Surrogate-model predictions (not simulated directly):

Formula, Symmetry, System, Method, Remark, Result
a-Sr2Sc2O7 deposited on 4H-SiC, -, -, ML-r2SCAN with hybrid band edges, a learned potential made the glass; this method failed a lab check, CBO (insulator relative to the semiconductor) 0.35 eV
BaAuGeTe3, P21/m, -, ML-r2SCAN+rVV10, -, estimated band-gap energy 0.00 eV
Hf2TeSe3, R-3m, -, ML-r2SCAN+rVV10, -, G-modulus 21.7 GPa
Sn3As4, I-42m, -, ML-r2SCAN, -, G-modulus 24.5 GPa
BaSr2Mn6Sn3O18, P-1, -, ML-r2SCAN+U, -, electron effective mass 1.81 m0
amorphous HfSrO3 on monolayer WS2, -, -, ML-r2SCAN with hybrid band edges, a learned potential made the glass; this method failed a lab check, CBO (insulator relative to the semiconductor) 3.23 eV
BaAlIn2, Cmcm, -, ML-r2SCAN, -, Drude plasma energy ħΩ_p 3.55 eV
"In0.375Ga0.625As0.8125Sb0.1875/InP heterojunction, coherently strained to (001)-oriented In0.125Al0.875Sb", -, -, ML-HSE06+SOC, this method failed a lab check, VBO (first layer relative to the second layer) 0.51 eV
amorphous Ti81Ta12Ge7 oxide, -, -, ML-HSE06, a learned potential made the glass, estimated Eg (with band tails) 3.88 eV
Sc8Ti2O3, P-3m1, -, ML-r2SCAN, -, electron-phonon resistivity at 300 K 150 micro-ohm cm
a-Be0.8Ti0.2O1.03N0.11 deposited on Si3Ge, -, -, ML-r2SCAN with hybrid band edges, a learned potential made the glass; this method failed a lab check, CBO (insulator relative to the semiconductor) 1.26 eV
NaHf6Ag2P9O36, P1, -, ML-r2SCAN, without LO-TO splitting, highest-frequency Γ mode without LO–TO splitting 1241 cm⁻¹
(010) Mg7Ge9O24 surface, P1, -, an ML model of the study of adsorption in HSE06+D4 (starting from r2SCAN's structures), -, hydrogen adsorption energy E_ads at the HSE06-D4 level -0.18 eV
amorphous Ti68Si32, -, -, ML-r2SCAN, a learned potential made the glass, material density 4.33 g/cm^3
Al2SiTe, I-42d, Ti on Al's site, ML-r2SCAN+rVV10 with HSE06 band edges, further charges may be stable, (+1/0) level relative to the valence band maximum 0.51 eV
SrGa2O4, Pna21, "Sr and Ga on each other's sites, charge: 0", ML-r2SCAN, -, defect formation energy E_form of a closely spaced antisite pair 3.07 eV